Rough figures, taken from calculations and perturbed at random

{"formula": "h-boron nitride", "case": "carbon dopant on a nitrogen site neighboring a boron vacancy", "xc": "approximate DFT-HSE06", "remark": "C_N–v_B(+2) can rearrange into a lower defect; C_N–v_B can rearrange into a lower defect; v_B can rearrange into a lower defect", "binding energy ((C_N–V_B)[2+] from C_N[+] + V_B[0] + h⁺, isolated defects minus complex) [eV]": 7.56}